Approximate values from a learned model for known or invented materials (not calculations).

With ML-r2SCAN+rVV10, we obtain for amorphous SiCaAlON (28.4 at.% Si, 12 at.% Ca, 4 at.% Al, 17.8 at.% O and 37.9 at.% N) (remark: a learned potential made the glass) a mass density ρm of 2.94 g/cc.
Calculations on amorphous silicon indium boron oxide (Si0.43In0.34B0.23O1.715) with ML-r2SCAN+rVV10 (remark: a learned potential made the glass) yield a mass density ρm of 3.78 g/cc.
With ML-r²SCAN, we obtain for amorphous W3B (remark: a learned potential made the glass) a mass density ρm of 16.65 g/cc.
Calculations on amorphous Al91La9 oxide with ML-r2SCAN+rVV10 (remark: a learned potential made the glass) yield a mass density ρm of 3.56 g/cc.